A fitted model's guesses

| formula | space group | method | remark | result |
|---|---|---|---|---|
| BaZn2 | P63/mmc | ML-DFT-r2SCAN | - | bulk resistivity at room temperature 82 uOhm cm |
| amorphous La59Al41 oxide | - | ML-r2SCAN+rVV10 | a learned potential made the glass | formation energy per atom (E$_{form}$) -3.54 eV/atom |